## Ce1 Cs1 F6 Rb1 (P212121, #19)
ML-r²SCAN results
electron effective mass: 48 m_0

## C9H8ZrO6 (P21)
ML-r²SCAN+rVV10 results
electron effective mass: 6.1 m_0

## Sr8As4OF2 (I4/mmm)
ML-r²SCAN+rVV10 results
electron effective mass: 0.33 m_0

## Ca2 O10 Sn1 Ti2 V1 (P-4b2, #117)
ML-r²SCAN+U results
electron effective mass: 2.9 m_0

## Ce10 Na6 S30 Tl9 Y5 (P-1, #2)
ML-r²SCAN+rVV10 results
electron effective mass: 4.4 m_0

## Na2BaNpSe4 (I-4m2)
ML-r²SCAN results
electron effective mass: 7.5 m_0

## C10H7F3N2O2S (P-1, #2)
ML-r²SCAN+rVV10 results
electron effective mass: 7.3 m_0

## C7H8N6O2S (P-1, #2)
ML-r²SCAN+rVV10 results
electron effective mass: 6.9 m_0

## Sr3GdAl2O8 (C2/m)
ML-r²SCAN results
electron effective mass: 2.36 m_0

## Sr2InPS5 (Cmc21)
ML-r²SCAN+rVV10 results
electron effective mass: 0.53 m_0

## Bi2 Mg4 S7 (R-3m, #166)
ML-r²SCAN+rVV10 results
electron effective mass: 0.42 m_0

## Ba1 Bi1 Br1 Mn1 (P4/nmm, #129)
ML-r²SCAN+rVV10 results
electron effective mass: 1.12 m_0

## Ca1 O8 P2 Si1 (P-3, #147)
ML-r²SCAN results
electron effective mass: 0.59 m_0

## Zr2H14C8O9F4 (P1, #1)
ML-r²SCAN+rVV10 results
electron effective mass: 15.2 m_0

## Bi1 In2 S6 Sc1 (P21/m, #11)
ML-r²SCAN+rVV10 results
electron effective mass: 0.78 m_0

## Ac1 Ce1 I1 N2 (P21/m, #11)
ML-r²SCAN results
electron effective mass: 19.6 m_0